Rough figures, taken from calculations and perturbed at random

wurtzite GaN (P63mc), Be on Ga's site next to In on Ga's site
functional: approximate HSE06
energy lowering upon pairing, Be_Ga(0) + In_Ga(0) → Be_Ga–In_Ga(0): -0.03 eV